{"compound": "Y3HfV2N6", "space_group": "C2/m", "method": "ML-DFT (r2SCAN)", "reflectance at the dip [%]": 24.4}
{"compound": "Ti3RhAu2Al3", "space_group": "Pmmm", "method": "ML-DFT (r2SCAN)", "reflectance at the dip [%]": 44.5}
{"compound": "Dy5Mn24", "space_group": "I-43m", "method": "ML-DFT (r2SCAN)", "reflectance at the dip [%]": 45.5}
{"compound": "Y4SnIn", "space_group": "P63/m", "method": "ML-DFT (r2SCAN)", "reflectance at the dip [%]": 39.7}